A fitted model's guesses for real and hypothetical materials (not calculations).

When a-HfSiO4 with a crystalline Ni3Nb metal gate, interfacial oxygen 7 nm⁻² is calculated with ML-r2SCAN (remark: a learned potential made the glass; this method failed a lab check), the EWF is 5.12 eV.
We ran ML-r2SCAN on Co3Sr on amorphous Al2O3 (remark: a learned potential made the glass; this method failed a lab check) and found that its EWF is 3.30 eV.
When a-SiO2 with an Ir3Al metal gate is calculated with ML-r2SCAN (remark: a learned potential made the glass; this method failed a lab check), the EWF is 4.62 eV.
When a-ZrO2 with a PtNb metal gate is calculated with ML-r2SCAN (remark: a learned potential made the glass; this method failed a lab check), the EWF is 4.16 eV.
We ran ML-r2SCAN on a-HfO2 with a Mg3Sr metal gate (remark: a learned potential made the glass; this method failed a lab check) and found that its EWF is 3.21 eV.
We ran ML-r2SCAN on crystalline Mo3Ru on amorphous HfSiO4 (remark: a learned potential made the glass; this method failed a lab check) and found that its EWF is 4.36 eV.
We ran ML-r2SCAN on a-SiO2 with a NbV metal gate (remark: a learned potential made the glass; this method failed a lab check) and found that its EWF is 3.93 eV.
We ran ML-r2SCAN on a-HfSiO4 with a Cu metal gate (remark: a learned potential made the glass; this method failed a lab check) and found that its EWF is 4.27 eV.